Surrogate-model predictions

| compound | space group | system | method | remark | result |
|---|---|---|---|---|---|
| HfO2 | Pca21 | vacancy of Hf next to interstitial K | estimated DFT-HSE06 | shallow levels aren't counted | ε(−1/−3) − E$_v$ 1.81 eV |
| rutile SnO2 | P42/mnm | Mn on Sn's site next to Mn on Sn's site | surrogate DFT-HSE06 | - | binding energy E$_b$ (positive means attraction) for $\mathrm{Mn_{Sn}}^{•}$ + $\mathrm{Mn_{Sn}}^{•}$ → ($\mathrm{Mn_{Sn}}$–$\mathrm{Mn_{Sn}}$)$^{••}$ 0.13 eV |
| 4H-silicon carbide | - | Ti–N defect pair ($\mathrm{Ti_{C}}$–$\mathrm{N_{i}}$) | estimated DFT-HSE06 | - | binding energy E$_b$ (positive means attraction) for neutral pair from neutral constituents 0.81 eV |
| zinc oxide | - | Zr–Li defect pair ($\mathrm{Zr_{Zn}}$–$\mathrm{Li_{i}}$) | surrogate DFT-HSE06 | - | binding energy E$_b$ (positive means attraction) for neutral pair from neutral constituents -0.95 eV |
| ZnSe | F-43m | P migration by the interstitial mechanism, zinc-blende, charge -1 | ML-DFT-r2SCAN | - | migration barrier 0.93 eV |
| corundum aluminum oxide | - | interstitial Zr diffusion, q = 0 | ML-estimated DFT-HSE06 | - | migration barrier 2.17 eV |
| zinc-blende GaP | F-43m | Br on P's site next to Si on Ga's site | ML-predicted DFT-HSE06 | - | binding energy E$_b$ (positive means attraction) for Fermi level in the middle of the gap -0.69 eV |
| beta-gallium(III) oxide | C2/m, monoclinic | La–Ta defect pair (LaGa–TaGa) | ML-estimated DFT-HSE06 | shallow levels aren't counted | ε(+2/+1) − E$_v$ 3.38 eV |